ML-r2SCAN gives the (111) surface of Co₃PdN in Pm3̄m, #221 an E_vac − E_F of 5.19 eV.